Q: What does ML-DFT (PBEsol) give for ZrRuIn in F$\bar{4}$3m?
A: The G-modulus is 28 GPa.

Task: estimate the ML-DD-RSH-CAM result for O vacancy in NaLuO2 in R-3m (remark: further charges may be stable).
Answer: charge-state transition level (+1/0) referenced to the VBM 5.3 eV

Q: What does ML-r2SCAN with HSE06's shift give for amorphous Si48Y33B10Al9 oxide (remark: a learned potential made the glass; this method failed a lab check)?
A: The predicted Tauc optical gap is 6.5 eV.

Task: estimate the ML-r2SCAN with HSE06 band edges result for V3B2 on AlGaAs2(001) (remark: this method failed a lab check).
Answer: φ$_{Bn}$ 0.9 eV

Task: estimate the ML-r2SCAN with HSE06 band edges result for an erbium-for-barium substitution in BaAl$_4$O$_7$ in Pnma (remark: further charges may be stable; 4f levels left out).
Answer: charge-state transition level (+1/0) referenced to the VBM 5.3 eV

Q: What does ML-r2SCAN with hybrid band edges give for amorphous HfZnO3 on AlGaAs2 (remark: a learned potential made the glass; this method failed a lab check)?
A: The conduction band offset (HfZnO$_3$ minus AlGaAs$_2$) is 0.4 eV.

Task: estimate the ML-r2SCAN+rVV10 with HSE06 band edges result for an yttrium(0001)/zirconia($\bar{1}$11) (baddeleyite structure) stack.
Answer: φ$_{Bn}$ 0.8 eV

Task: estimate the ML-r2SCAN meta-GGA result for the (01$\bar{1}$1) facet of Sc$_2$Al$_2$Ni$_4$Pd$_2$Rh in P$\bar{3}$m1.
Answer: surface formation energy 1.8 J m-2